Estimates, from a fitted model

# ML-estimated lattice constant a [Å]; ML-estimated melting point [kelvins]
AsAu (P4̄3n, No. 218) = 4.887 772
AgRbI₂ (I4/mcm, No. 140) = 8.18 689
Mn₃P₀.₁Sb₀.₉ (Pm3̄m, No. 221) = 4.461 1270
Fe0.4Ru0.6Sb2Te (Im-3) = 9.17 1085
Sc₀.₆Nb₀.₄Cu₂ (P6₃/mmc, No. 194) = 5.443 1310
EuCr₂BrO₄ (P4/mmm, No. 123) = 4.084 1846
NdBiTeSeS (P4/nmm, No. 129) = 4.312 1308
hexagonal Cs₂NaGaF₆ = 7.48 1052